Estimates, from a fitted model

# ML-estimated lattice constant a [nm]
LiMgNiF6 (No. 163): 0.4654
GdO6 (No. 221): 0.5947
TiTa2O6F2 (No. 164): 0.5366
SbTaOs (No. 216): 0.6119
LaAlPd2 (No. 225): 0.5037
Cs1.3Rb0.7SnCu3F12 (No. 166): 0.791
GaIn2P3 (No. 216): 0.5681
Co0.38Cu0.62Pt3 (No. 221): 0.3837
MgNiO2 (No. 166): 0.3568
In7Co5 (No. 107): 0.5135
LiInSe2O6 (No. 122): 0.795
CsCdAgS2 (I4/mmm): 0.5218
CaClPb (No. 194): 0.4362
BeH8O8W (No. 120): 0.952
In1.99Cd0.01O3 (No. 206): 1.074
Rh2RuC (P63/mmc): 0.3273
Zr3Ho5Ni16As12 (No. 189): 0.851
La3SbSn (Pm-3m): 0.5913
CuCo2Se4 (No. 227): 1.000
SnVPt2 (Fm-3m): 0.6106
In4Pd3O12 (No. 148): 0.716
FeNi2 (No. 227): 0.4143
Gd3Ni29Ge4B10 (No. 129): 1.043
Ca2BaCu2Ga2O8 (No. 139): 0.3815